A fitted model's guesses for possibly hypothetical materials (not first-principles results):

With ML-DFT-r2SCAN, we obtain for a (103) slab of tetragonal Cu3 Ru1 Sc4 (P4/mmm, tetragonal) a surface energy σ of 1.6 J/m^2. With ML-DFT-r2SCAN, we obtain for a (001) slab of tetragonal Be3 Mn2 Te5 (I-4m2, tetragonal) a surface energy σ of 0.5 J/m^2. Calculations on a (011) slab of orthorhombic Ge1 O1 S1 (I2_12_12_1, orthorhombic) with ML-DFT-r2SCAN yield a surface energy σ of 0.6 J/m^2. Calculations on a (301) slab of tetragonal Mn2 Sb6 Si4 Te15 (P4_2/mnm, tetragonal) with ML-DFT-r2SCAN yield a surface energy σ of 0.2 J/m^2. With ML-DFT-r2SCAN, we obtain for a (011) slab of monoclinic Co1 Ga1 O3 (P2_1/c, monoclinic) a surface energy σ of 1.7 J/m^2. Calculations on a (0001) slab of trigonal Al3 N4 Nd1 (P3m1, trigonal) with ML-DFT-r2SCAN yield a surface energy σ of 1.2 J/m^2. Calculations on a (301) slab of orthorhombic Hf2 Si4 W3 (Pnma, orthorhombic) with ML-DFT-r2SCAN yield a surface energy σ of 2.1 J/m^2. Calculations on a (20-1) slab of monoclinic Ga1 Ge2 La1 O7 (C2/m, monoclinic) with ML-DFT-r2SCAN yield a surface energy σ of 1.0 J/m^2. With ML-r2SCAN+rVV10, we obtain for a (011) slab of monoclinic Li3 S1 Se4 Ta3 Te4 (P2, monoclinic) a surface energy σ of 0.3 J/m^2. Calculations on a (11-20) slab of rhombohedral Ba1 Mg1 Te2 (R-3m, rhombohedral) with ML-r2SCAN+rVV10 yield a surface energy σ of 0.4 J/m^2. Calculations on a (210) slab of tetragonal Mg8 V4 Y1 (I4/mmm, tetragonal) with ML-DFT-r2SCAN yield a surface energy σ of 1.1 J/m^2. Calculations on the (112) surface of YRuPtGe2 (I-4m2) with ML-DFT-r2SCAN yield a surface energy σ of 1.3 J/m^2.